ML-r²SCAN predicts that one boron and one samarium atom with their lattice sites swapped in SmTaB4 (space group Pbam, #55) (charge: 0) has an antisite pair formation energy (nearby sites) of 9.5 eV.